Estimates for ideal, clean interfaces

[ML-estimated r2SCAN+rVV10] ScN(001)–RuAl(110) interface (remark: this method failed its lab check): reversible work per unit area to separate the interface into two free surfaces = 1.77 J/m²
[ML-estimated r2SCAN+rVV10] zircon-type YVO4(100)/α-Li3N(10-10) junction: work per unit area to separate the interface into two free surfaces = 0.72 J/m²